Estimated by a model fitted to DFT

P63/mmc Ti(0001) on C2/c SrAl4O7(100) was studied in ML-predicted r²SCAN+rVV10 (remark: this method failed a lab check: work of separation), where its work of separation (WoS) equals 1.64 J m-2. Within ML-predicted r²SCAN+rVV10, tetragonal VNi3(101) on tetragonal Nb3B2(110) is found to have a work of separation (WoS) of 5.39 J m-2. R-3m PdCoO2(01-12) on P63/mmc Mg(0001) was studied in ML-predicted r²SCAN+rVV10, where its work of separation (WoS) equals 2.47 J m-2. Fdd2 Ba3P4(010) on P-3m1 La2O2S(01-11) was studied in ML-predicted r²SCAN+rVV10, where its work of separation (WoS) equals 0.64 J m-2. I4/m Nb5Se4(110) on P4/mmm PdHg(101) was studied in ML-predicted r²SCAN+rVV10, where its work of separation (WoS) equals 1.21 J m-2. tetragonal Fe2B(101) on fcc Pb(100) was studied in ML-predicted r²SCAN+rVV10, where its work of separation (WoS) equals 1.8 J m-2. Within ML-predicted r²SCAN+rVV10, rhombohedral RbLaS2(10-14) on rhombohedral NiBr2(0001) is found to have a work of separation (WoS) of 0.32 J m-2. tetragonal MnO2(101) on orthorhombic BaI2(001) was studied in ML-predicted r²SCAN+rVV10, where its work of separation (WoS) equals 0.59 J m-2.